I4/mmm WSi2 (001) on P-3m1 BaMg2P2 (0001); ML-r2SCAN+rVV10 with HSE06 band edges (remark: this method failed a lab check); electron barrier: 0.34 eV
gallium sesquisulfide [Imm2, No. 44]; ML-r2SCAN and r2SCAN+rVV10; static dielectric constant: 9.0
Sc5Ti5Ni3Ru5Pt2 [P-3m1, No. 164]; ML-r2SCAN; plasma frequency: 3.31 eV
In7TaN8 [Fm-3m, No. 225]; ML-r2SCAN; predicted band gap: 0.00 eV
lithium cuprate [C2/m, No. 12], (10-1) facet; ML-r2SCAN; ionization potential: 4.08 eV
C2/c Nb2O5 (001) covered by P6/mmm SrAg5 (0001); ML-r2SCAN+rVV10 (remark: this method failed a lab check); work of separation: 1.10 J/m²
A15 Ta3Sn; ML-r2SCAN; resistivity at 300 K: 147 μΩ cm
YTa2Fe3 [P42/mnm]; ML-r2SCAN; plasma frequency: 2.77 eV
TiCu2Al on top of ZnO (000-1); ML-r2SCAN; interface energy: -1.92 J/m²
S6O18 [P-1, No. 2]; ML-r2SCAN (remark: without LO-TO splitting); highest zone-center phonon frequency: 1477 cm⁻¹
Na2MgGeO4 [Pc, No. 7], (010) facet; ML-r2SCAN+U+rVV10; ionization potential: 5.55 eV
Mg45Cd3N32 [R3, No. 146], pair of Cd_Mg and Mg_Cd antisite defects, charge: 0; ML-r2SCAN; energy to exchange two nearby atoms: -0.03 eV